Estimated by a model fitted to DFT

formula	symmetry	case	method	remark	result
polar orthorhombic HfO2	-	Mn in interstitial configuration carrying total charge +4	estimated HSE06	-	kinetic barrier to long-range diffusion 3.01 eV
HfZrO4	Pc	complex of Al on the Hf site and substitutional Re on the Zr sublattice, an ordered alloy	ML-estimated HSE06	-	complex binding energy for total charge -5 -0.27 eV
C	Fd-3m	Se on C's site next to interstitial vanadium (V, which isn't a vacancy)	ML-estimated HSE06	-	pair binding energy (positive means attraction) for Se_C⁺ + vanadiumᵢ⁺ → (Se_C-vanadiumᵢ)²⁺ 0.46 eV
cubic BN	-	O_i defect directly beside the F interstitial	estimated HSE06	-	binding energy (positive if they attract) (F_i(-1) + O_i(-2) → F_i–O_i(-3)) -0.19 eV
rutile TiO2	-	P_O-V_Ti complex	ML-predicted HSE06	-	binding energy (positive if they attract) (between neutral defects) 6.31 eV
β-Ga2O3	-	Sc on Ga's site next to interstitial O	ML-estimated HSE06	-	reaction energy gain for Sc_Ga(0) + O_i(0) → Sc_Ga–O_i(0) 0.37 eV
cuprite Cu2O	-	mobile interstitial Zr carrying total charge +2	surrogate HSE06	-	migration enthalpy 0.87 eV
cubic CaF2	-	C_F-Te_F complex	ML-HSE06	shallow levels aren't counted	location of ε(-2/-3) above the valence band edge 7.78 eV
α-quartz SiO2	P3221	nearest-neighbor pair of zirconium on the silicon site and cadmium replacing a silicon atom	ML-predicted HSE06	-	binding energy for E_F pinned at mid-gap -0.03 eV
zinc-blende InP	-	nearest-neighbor pair of a Cl_P substitution and As at an In site	surrogate HSE06	-	E_B (neutral) 1.26 eV
monoclinic ZrO2	P21/c	Be_Zr substitutional defect directly beside one Cu atom in an interstitial position	estimated HSE06	shallow levels aren't counted	ε(+1/0) − E_V 1.2 eV
α-Al2O3	-	Be_Al-Mg_Al pair	ML-HSE06	shallow levels aren't counted	E(+2/+1) − E_VBM 0.12 eV
TiC	Fm-3m	He migration by the interstitial mechanism, rock-salt	ML-r2SCAN	-	long-range migration barrier 0.9 eV
2H-WSe2	-	Na occupying one W site immediately neighbouring Nb substituting for W	surrogate HSE06	shallow levels aren't counted	E(0/-1) − E_VBM 0.43 eV
ZnTe	F-43m	Mn migration by the interstitial mechanism, zinc-blende, charge +1	ML-HSE06	-	rate-limiting migration barrier 0.47 eV
wurtzite GaN	-	1NN complex of Na substituting for Ga with Sn substituting for Ga	ML-HSE06	-	binding energy at E_F = mid-gap 0.91 eV
bixbyite Sc2O3	-	nearest-neighbour configuration of Na occupying one Sc site and Si at a site normally held by O	estimated HSE06	shallow levels aren't counted	+4/+2 charge-state transition energy above the VBM 2.52 eV
wurtzite BeO	P63mc	C_O-S_O pair	ML-HSE06	shallow levels aren't counted	+4/+3 charge-state transition energy above the VBM 0.98 eV
zinc-blende CdTe	-	sodium atom occupying a cadmium site paired with phosphorus on the tellurium site	surrogate HSE06	shallow levels aren't counted	transition level above valence band (0/-2) 0.61 eV
4H-SiC	-	Sb on C's site next to a vacancy of C	surrogate HSE06	shallow levels aren't counted	ε(+1/0) measured down from the conduction band edge 0.98 eV
ZnSe	F-43m	In on the Zn site paired with a Zn vacancy in the -1 charge state, zinc-blende	ML-estimated HSE06	-	diffusion barrier 1.59 eV
β-Si3N4	P63/m	complex of the Be_i defect and substitutional Na on the Si site at nearest-neighbour separation	ML-estimated HSE06	-	complex binding energy for total charge -1 4.42 eV
bixbyite In2O3	-	one Cl atom in place of a host O atom in the first coordination shell of Zn substituting for In	surrogate HSE06	-	binding energy (positive if they attract) (Cl_O(+1) + Zn_In(+1) → Cl_O–Zn_In(+2)) 0.24 eV
zinc-blende ZnS	-	one Na atom in place of a host Zn atom as a nearest neighbour of Sb occupying one Zn site	ML-estimated HSE06	-	binding energy, neutral complex from neutral partners 3.01 eV